Please note that all values here are machine-learned estimates of the indicated method's results, not actual calculations or measurements. Some random noise has been added.

The ML-estimated r2SCAN data give the interfacial work of separation (both surfaces relaxed, impurity retained by the one that binds it more strongly) for a layer of Bi(0001) on a substrate of B-ended aluminium diboride-type ZrB2(0001) with S at a dose of 3.5e14 cm^-2 sandwiched between them (remark: not checked against measurements) as about 0.53 J/m².
For a system consisting of an overlayer of Ag(111) on molybdenum disilicide-type MoSi2(001) with B impurities at 9.8e14 cm⁻² at the buried interface (remark: not checked against measurements), the ML-estimated r2SCAN work of separation (relaxed, with the impurity staying on whichever surface gives the lower energy) is 1.12 J/m².
Within ML-estimated r2SCAN, the bulk-to-interface segregation energy for YB2 on Ge(001) with a single C atom replacing Ge at the interface (remark: an idealized interface) comes to about -0.8 eV.
System: the C_P substitutional defect next to one O atom in place of a host P atom in GaP; functional: ML-estimated HSE06; defect-pair binding energy (all species neutral, positive for attraction): 1.9 eV.
Evaluating the relaxed separation work for Sb(0001) bonded to Hf-ended HfB2(0001) (aluminium diboride structure) with 4.9 atoms of Cr per square nanometre in between (remark: not checked against measurements) with ML-estimated r2SCAN gives 2.79 J/m2.
[ML-estimated r2SCAN+rVV10] The relaxed separation work (lower of the values for leaving the impurity on the film or on the substrate) for a layer of Nb(110) on a substrate of tetragonal zirconia-type ZrO2(101) with H impurities at 4.4e14 cm⁻² sandwiched between them (remark: this method failed a lab check: a work of adhesion's change between two substrates) is 1.81 J/m².
Within ML-estimated HSE06, the pair stabilization energy (energy saved by combining two neutral defects into a neutral complex) for Re on the Ge sublattice in the first coordination shell of one F atom in an interstitial position in SiGe comes to about 1.1 eV.
Note that the ML-estimated HSE06 binding energy (drop in energy from two distant neutral defects to one neutral pair) for Re on the Zr sublattice paired with interstitial Ru at nearest-neighbour distance in ZrSiO4 (I41/amd) is 5.0 eV.
The value we adopt for the ML-estimated r2SCAN best-site segregation energy (interface minus semiconductor interior) of the Y5Si3/Ge(001) heterointerface hosting Sb occupying one Ge site (remark: an idealized interface) is about -1.2 eV.
Within the ML-estimated HSE06 approximation, the binding energy (energy released when two neutral defects form a neutral pair) for the first-neighbour pair formed by an interstitial Cu atom and Pt at an interstitial site in θ-Al2O3 takes the value 1.41 eV.
If ML-estimated r2SCAN+rVV10 is used for a layer of Sn(100) on a substrate of TaN(110) (rock salt structure) with Cl at a coverage of 1/2 ML sandwiched between them (remark: this method has passed no lab check, and failed one on pairs that react), the resulting relaxed separation energy per unit area is 0.3 J/m2.
The ML-estimated HSE06 value of the neutral-pair binding energy for a defect pair in silicon with substitutional Mo next to one Cr atom in place of a host Si atom is 1.8 eV.
For P occupying one Ge site at the interface that Ge(110) forms with Pt (remark: an idealized interface), we find the ML-estimated r2SCAN dopant segregation energy to be about -1.18 eV.
The neutral complex binding energy obtained with ML-estimated HSE06 for substitutional Pt immediately neighbouring W on the Ge sublattice in germanium is 0.33 eV.
With ML-estimated r2SCAN, the relaxed interfacial work of separation for the interface between Ta(110) and YTaO4(010) (M′-fergusonite structure) containing P impurities at 4.7e14 cm⁻² (remark: not checked against measurements) is 0.17 J/m².
The table lists the ML-estimated r2SCAN segregation energy (minimum dopant energy over interface sites minus its energy within the semiconductor) for S at a site normally held by Ge at the boundary between Ge(111) and a film of CuGa2 (remark: an idealized interface) as -1.9 eV.
